These calculated values have been blurred a little, so none is exact

With approximate HSE06, we obtain for N at an O site paired with a missing O atom in o-HfO2 [Pca21] (remark: a level of N_O–v_O may be missing) a pair binding energy (N_O(+1) + v_O(+2) → N_O–v_O(+3)) of 0.86 eV.

With approximate HSE06, we obtain for Be on Al's site next to Ga on Al's site in wurtzite AlN a reaction energy gain for Be_Al(0) + Ga_Al(0) → Be_Al–Ga_Al(0) of -0.26 eV.

Calculations on the nearest-neighbour configuration of the La-on-Zr substitution and Sr on the Hf sublattice in HfZrO4 [Pc] (an ordered alloy) with approximate HSE06 yield a defect-pair binding energy for La_Zr(0) + Sr_Hf(0) → La_Zr–Sr_Hf(0) of 0.37 eV.

Calculations on a single C atom replacing N paired with one Ga atom in an interstitial position at nearest-neighbour distance in wurtzite GaN [P63mc] with approximate HSE06 (remark: the host may rearrange around C_N(+3)) yield a binding energy with the Fermi level at the valence band's top of 1.07 eV.